Output of a DFT surrogate for known or invented materials (not calculations).

Compound & Symmetry & System & Functional & Remark & Transition level ε(0/-) measured from the VBM [eV] \\
\hline
IrP2 & P21/c & Si on P's site & ML-r²SCAN with HSE06 band edges & further charges may be stable & 0.00 \\
BaLaAuTeSe$_{2}$ & Cmcm & Mg$_{La}$ center & ML-r²SCAN+rVV10 with HSE06 band edges & further charges may be stable & 0.05 \\
SrAl$_{2}$O$_{4}$ & Fd$\bar{3}$m & Al$_{O}$ center & ML-r²SCAN with HSE06 band edges & further charges may be stable & 4.22 \\
KS$_{2}$O$_{3}$ & Cc & Cl$_{O}$ center & ML-r²SCAN with HSE06 band edges & further charges may be stable & 2.60 \\
ordered AlSb$_{0.5}$As$_{0.5}$ & I$\bar{4}$2d & Mg$_{Al}$ center & ML-DD-RSH-CAM & further charges may be stable & 0.07 \\
BeS & F-43m & Cl on S's site & ML-DD-RSH-CAM & further charges may be stable & 4.78 \\
CdSiAgAuSe4 & Cc & Au on Cd's site & ML-DD-RSH-CAM & further charges may be stable & 0.49 \\
Ge7F16 & Cc & F vacancy & ML-hybrid DFT (HSE06) & further charges may be stable & 3.33 \\